crystal  symmetry  method  shear modulus [GPa]
orthorhombic LaZn7  Immm  ML-r²SCAN  41.5
hexagonal Sr3Sn3Si2  P6_3/mmc  ML-r²SCAN  25.6